Learned estimates of DFT results for possibly hypothetical materials:

- orthorhombic CuSeO4 (copper selenate) (Cmcm), Cl incorporated on the O sublattice (Cl(O)): ML-r2SCAN with HSE06 band edges (remark: further charges may be stable) ε(+1/0) − Ev 1.9 eV
- orthorhombic Cd2GeP4 (Pnma), S incorporated on the P sublattice (S(P)): ML-DD-RSH-CAM (remark: further charges may be stable) ε(+1/0) − Ev 1.2 eV
- CuCdGaS3 (Cm), In on Cd's site: ML-DD-RSH-CAM (remark: further charges may be stable) ε(+1/0) − Ev 2.0 eV
- tetragonal CdHgTe2 (P-4m2), H interstitial (H(i)): ML-HSE06 (remark: further charges may be stable) ε(+1/0) − Ev 0.7 eV
- monoclinic AlCdCuTe3 (Cm), Cd-on-Cu antisite defect (Cd(Cu)): ML-HSE06 (remark: further charges may be stable) ε(+1/0) − Ev 1.5 eV
- hexagonal GaAs (gallium arsenide) (P63mc), Ga-on-As antisite defect (Ga(As)): ML-r2SCAN+rVV10 with HSE06 band edges (remark: further charges may be stable) ε(+1/0) − Ev 0.0 eV
- tetragonal BeSb2Si2 (I-4), Si-on-Be antisite defect (Si(Be)): ML-HSE06 (remark: further charges may be stable) ε(+1/0) − Ev 0.8 eV
- tetragonal Sr2GaTaO6 (strontium gallium tantalate) (I4/m), vanadium incorporated on the Ga sublattice: ML-DD-RSH-CAM (remark: further charges may be stable) ε(+1/0) − Ev 3.1 eV
- YMo2N5 (C2/c), Mo vacancy: ML-HSE06 (remark: further charges may be stable) ε(+1/0) − Ev 1.5 eV
- rhombohedral B6O18Sr7Zr (R-3), Zn incorporated on the Sr sublattice (Zn(Sr)): ML-HSE06 (remark: further charges may be stable) ε(+1/0) − Ev 0.9 eV
- monoclinic B2BeCd5Nd2S12 (P2/m), In incorporated on the Cd sublattice (In(Cd)): ML-DD-RSH-CAM (remark: further charges may be stable; 4f levels left out) ε(+1/0) − Ev 2.6 eV
- orthorhombic CaAl4O7 (calcium dialuminate) (Cmcm), Se incorporated on the O sublattice (Se(O)): ML-HSE06 (remark: further charges may be stable) ε(+1/0) − Ev 1.3 eV
- cubic MgS (magnesium sulfide) (Fm-3m), Br incorporated on the S sublattice (Br(S)): ML-r2SCAN with HSE06 band edges (remark: further charges may be stable) ε(+1/0) − Ev 3.8 eV
- orthorhombic BeO3Zn2 (Imm2), Cl incorporated on the O sublattice (Cl(O)): ML-r2SCAN with HSE06 band edges (remark: further charges may be stable) ε(+1/0) − Ev 3.5 eV
- BGaAs2 (P-4m2), interstitial H: ML-DD-RSH-CAM (remark: further charges may be stable) ε(+1/0) − Ev 0.4 eV
- rhombohedral Ag3As2K3 (R-3m), As vacancy (V(As)): ML-r2SCAN+rVV10 with HSE06 band edges (remark: further charges may be stable) ε(+1/0) − Ev 1.5 eV
- orthorhombic Ca3Ge2Sr (Pmc21), Ca self-interstitial (Ca(i)): ML-DD-RSH-CAM (remark: further charges may be stable) ε(+1/0) − Ev 0.8 eV
- orthorhombic AlBi2N3 (Cmc21), N-on-Bi antisite defect (N(Bi)): ML-HSE06 (remark: further charges may be stable) ε(+1/0) − Ev 0.7 eV
- SnSe (Pnma), Sb on Sn's site: ML-r2SCAN+rVV10 with HSE06 band edges (remark: further charges may be stable) ε(+1/0) − Ev 1.0 eV
- orthorhombic AsLa3S6 (Cmc21), F incorporated on the S sublattice (F(S)): ML-HSE06 (remark: further charges may be stable) ε(+1/0) − Ev 1.7 eV
- Cu2O (Pn-3m), N on O's site: ML-r2SCAN with HSE06 band edges (remark: further charges may be stable) ε(+1/0) − Ev 0.2 eV
- tetragonal Cd5S4Te (I-4m2), Ca incorporated on the Cd sublattice (Ca(Cd)): ML-r2SCAN+rVV10 with HSE06 band edges (remark: further charges may be stable) ε(+1/0) − Ev 0.0 eV
- Mg2SiO4 (Pnma), interstitial Mg: ML-HSE06 (remark: further charges may be stable) ε(+1/0) − Ev 6.5 eV
- Ag3SbSe2S2 (C2), W on Sb's site: ML-r2SCAN+rVV10 with HSE06 band edges (remark: further charges may be stable) ε(+1/0) − Ev 1.0 eV